However they are worded, all statements below give machine-learned estimates of the named method's results, not calculations or measurements. Some random noise has been added.

In ML-estimated HSE06, the pair binding energy (neutral charge states, negative if unbound) associated with Ge with Li on the Ge sublattice sitting right next to the Hf interstitial is 2.5 eV.
The ML-estimated HSE06 prediction for the pairwise binding energy of the nearest-neighbour configuration of the Sb-on-Si substitution and the N_Ge substitutional defect in SiGe, ordered as zinc blende (the real alloy is random) (remark: all defects neutral) is 1.5 eV.
Here the defect binding energy (pair and separate parts all uncharged, positive means bound) for the nearest-neighbour configuration of one F atom in place of a host Ge atom and O substituting for Ge in Ge is given by ML-estimated HSE06 as 1.8 eV.
ML-estimated HSE06 puts the neutral-state binding energy for the 1NN complex of a single Ru interstitial with an extra B atom between lattice sites in SiGe at 1.9 eV.
Entry for a complex of the Fe_i defect and an interstitial Ta atom at nearest-neighbour separation in SiGe, ordered as zinc blende (the real alloy is random): ML-estimated HSE06 pair binding energy (neutral charge states, negative if unbound) = 1.56 eV.
We report the ML-estimated HSE06 overall cluster binding energy (all species neutral, positive when more stable than the fully separated parts) for the dopant-decorated vacancy P3GaV in silicon as 6.8 eV.
The ML-estimated HSE06 functional places the neutral-state binding energy for a single W interstitial and Pt occupying one Si site in adjacent positions in the silicon lattice at 2.0 eV.
The ML-estimated HSE06 value of the stepwise interstitial binding energy for the defect in Ge made by adding Fe at an interstitial site to a vacancy decorated with one S on adjacent substitutional sites (remark: all defects neutral) is about 3.25 eV.
Note that the ML-estimated HSE06 binding energy (energy released when two neutral defects form a neutral pair) for the first-neighbour pair formed by Ba occupying one Si site and the Sn-on-Si substitution in Si is about -0.14 eV.
Here the pair binding energy (neutral charge states, negative if unbound) for one Mn atom in an interstitial position directly beside the Hf-on-Ge substitution in germanium is given by ML-estimated HSE06 as 1.7 eV.
